- ZnYFeO4 in Cmcm, No. 63: ML-DFT (r2SCAN) electronic permittivity 4.82
- Cs4Sr2HI9 in P-1, No. 2: ML-DFT (r2SCAN) electronic permittivity by r2SCAN 3.02